Surrogate-model predictions

Al(001) on MgCO3(10−14) (calcite structure) | estimated r2SCAN+rVV10 (remark: this method failed a lab check: a work of adhesion's change between two substrates) | ideal work of separation 0.34 J/m^2
PbFCl-type LaSF(001) covered by β-YSF(10-10) | estimated r2SCAN+rVV10 | ideal work of separation 0.48 J/m^2